Every entry in this file is a machine-learned estimate of what the listed functional would return, not a calculated or measured result. Some random noise has been added.

The estimated r2SCAN prediction for the separation energy per unit area (after relaxation, impurity kept on the side that minimizes the energy) of Al-ended 211 MAX-type Ti2AlC(0001) coated with Co(0001), with 13.8 atoms/nm² of Si at the boundary (remark: not checked against measurements) is 2.27 J/m2.
With estimated r2SCAN, the work of separation (relaxed, with the impurity staying on whichever surface gives the lower energy) for a film of Cu(111) on MoO2(010) (tugarinovite structure) with an amount of Mg equivalent to 0.17 ML at the interface (remark: not checked against measurements) is 0.8 J/m2.
Note that the estimated r2SCAN+rVV10 work of adhesion (energy per area to part the interface into relaxed surfaces, leaving the impurity where the energy is lower) for the Al(111)/Zr-ended ZrB2(0001) (aluminium diboride structure) boundary decorated with Mg at an areal density of 6.6 nm^-2 (remark: this method has passed no lab check, and failed one on pairs that react) is 2.4 J/m².
Here the relaxed interfacial work of separation for Pd(001) deposited over 3.1 Mg atoms per square nanometre on Sr-ended orthorhombic perovskite-type SrSnO3(010) (remark: this method failed a lab check: a work of adhesion's change between two substrates) is given by estimated r2SCAN+rVV10 as 1.80 J/m².
The entry for the TiAl(101)/La2SiO5(-101) (X1 oxyorthosilicate structure) interface with 2/3 ML of F (remark: this method failed a lab check: a work of adhesion's change between two substrates) records the estimated r2SCAN+rVV10 work of separation (relaxed separated slabs minus the joined interface, per unit area, with the impurity on its preferred side) as about 0.6 J/m2.
The estimated r2SCAN+rVV10 value of the separation energy per unit area (after relaxation, impurity kept on the side that minimizes the energy) for the interface between Tl(0001) and W2C(111) (ζ-Fe2N structure) containing 8.2 H atoms per square nanometre (remark: this method has passed no lab check, and failed one on pairs that react) is 1.1 J/m².
Within the estimated r2SCAN+rVV10 approximation, the relaxed adhesion energy (work per area to split the interface, minimized over which surface keeps the impurity) for the Pd(001)/Li3PO4(010) (lithiophosphate structure) interface with 3.4e14 atoms/cm² of H (remark: this method failed a lab check: a work of adhesion's change between two substrates) takes the value 0.7 J/m².
The estimated r2SCAN result for the relaxed work of separation (impurity left on the energetically preferred surface) of the Pt(001)/Re-ended rhenium diboride-type ReB2(0001) boundary decorated with a sheet density of 2.3e14 O atoms per cm² (remark: not checked against measurements) is 3.83 J/m2.
The estimated r2SCAN number for the work of separation (relaxed, with the impurity staying on whichever surface gives the lower energy) of the Sn(100)/Sc-ended ScB2(0001) (aluminium diboride structure) stack with 1.1e15 H atoms per square centimetre between the layers (remark: not checked against measurements) is 0.9 J/m2.
Estimated r2SCAN+rVV10 interfacial work of separation for Ru(0001) bonded to Pd-ended PdCoO2(0001) (delafossite structure) with 4.2e14 F atoms per square centimetre in between (remark: this method has passed no lab check, and failed one on pairs that react): 3.33 J/m2.
The relaxed work of adhesion that estimated r2SCAN+rVV10 assigns to a layer of Ir(111) on a substrate of B-type pentoxide-type Ta2O5(111) with 2.0e14 Si atoms per square centimetre sandwiched between them (remark: this method failed a lab check: a work of adhesion's change between two substrates) is 1.4 J/m².
